Neural-network predictions for materials that may not exist (not first-principles results).

compound	theory	remark	φ_Bn [eV]
PtGe (001)/AlGaAs2 (100) [zincblende (110)] interface, lattice match 4	ML-r2SCAN+rVV10 with HSE06 band edges	this method failed a lab check	1.11
YSi (111)/RbBr (100) interface	ML-r2SCAN+rVV10 with HSE06 band edges	this method failed a lab check	1.18
Fm-3m NdSb(100) on Cmc21 Si2N2O(110)	ML-r2SCAN+rVV10 with HSE06 band edges	this method failed a lab check; 4f levels left out	3.88
PdHg (101)/CaIn2P2 (0001) interface	ML-r2SCAN+rVV10 with HSE06 band edges	this method failed a lab check	1.18
R32 Ni3S2(10-11) on Immm Rb2PtS2(011)	ML-r2SCAN+rVV10 with HSE06 band edges	this method failed a lab check	1.64
NbSi2 (10-10)/CaF2 (111) interface	ML-r2SCAN+rVV10 with HSE06 band edges	this method failed a lab check	2.51
P63/mmc Ru(0001) on F-43m BAs(110)	ML-r2SCAN+rVV10 with HSE06 band edges	this method failed a lab check	1.21
Ti5Si4 (001)/CaSO4 (010) interface	ML-r2SCAN+rVV10 with HSE06 band edges	this method failed a lab check	2.68
ZrN (100)/CdP2 (100) interface, lattice match 2	ML-r2SCAN+rVV10 with HSE06 band edges	this method failed a lab check	0.72
PtSe2 (0001)/Al6Ge5 (11-20) interface	ML-r2SCAN+rVV10 with HSE06 band edges	this method failed a lab check	0.48
I4/m Nb5Te4(110) on Pm-3m BaSnO3(110)	ML-r2SCAN+rVV10 with HSE06 band edges	this method failed a lab check	-0.47
Pnma Ir3Si4(100) on Pnma SrZrO3(010), fit 2	ML-r2SCAN+rVV10 with HSE06 band edges	this method failed a lab check	1.24
Fm-3m Cu(100) on I-42m Ag2BaGeS4(100)	ML-r2SCAN+rVV10 with HSE06 band edges	this method failed a lab check	1.04
Mo2B (001)/4H SiC (11-20) interface	ML-r2SCAN+rVV10 with HSE06 band edges	this method failed a lab check	1.38
Al (111)/NaTmS2 (0001) interface	ML-r2SCAN+rVV10 with HSE06 band edges	this method failed a lab check; 4f levels left out	2.56
Hf (10-10)/Ba2OTe (001) interface	ML-r2SCAN+rVV10 with HSE06 band edges	this method failed a lab check	0.03
P63/mmc MnSb(10-10) on P4mm PbTiO3(100)	ML-r2SCAN+rVV10 with HSE06 band edges	this method failed a lab check	1.05
TaN (10-10) (P-6m2)/GaTe (20-1) interface	ML-r2SCAN+rVV10 with HSE06 band edges	this method failed a lab check	1.68
Fm-3m ScAs(100) on Immm LiC(101)	ML-r2SCAN+rVV10 with HSE06 band edges	this method failed a lab check	1.18
Au (111)/KMgF3 (110) interface	ML-r2SCAN+rVV10 with HSE06 band edges	this method failed a lab check	4.02
IrO2 (100)/cubic BN (110) interface	ML-r2SCAN+rVV10 with HSE06 band edges	this method failed a lab check	4.20
cubic NbN (100)/NaBr (100) interface	ML-r2SCAN+rVV10 with HSE06 band edges	this method failed a lab check	0.99
Sc2C (0001)/hexagonal MoS2 (0001) interface	ML-r2SCAN+rVV10 with HSE06 band edges	this method failed a lab check	0.58
Pnma NiSi(111) on F-43m GaN(110)	ML-r2SCAN+rVV10 with HSE06 band edges	this method failed a lab check	0.82
P63mc MoN(10-10) on I-42d CuBSe2(101)	ML-r2SCAN+rVV10 with HSE06 band edges	this method failed a lab check	1.59
Hf (0001)/SrCaSn (001) interface	ML-r2SCAN+rVV10 with HSE06 band edges	this method failed a lab check	0.34
Fm-3m La(111) on Immm CsS(011)	ML-r2SCAN+rVV10 with HSE06 band edges	this method failed a lab check	0.89
ZrB2 (10-11)/LiTaO3 (11-20) interface	ML-r2SCAN+rVV10 with HSE06 band edges	this method failed a lab check	1.07
Pm-3m Sc3InN(100) on C2/m BiSe2(100)	ML-r2SCAN+rVV10 with HSE06 band edges	this method failed a lab check	0.42
ScRh3 (100)/MoO3 (100) interface	ML-r2SCAN+rVV10 with HSE06 band edges	this method failed a lab check	0.15
Sm (0001)/Lu2O3 (110) interface	ML-r2SCAN+rVV10 with HSE06 band edges	this method failed a lab check; 4f levels left out	1.04
P4/mmm TiAl(001) on Fm-3m CaS(100)	ML-r2SCAN+rVV10 with HSE06 band edges	this method failed a lab check	0.20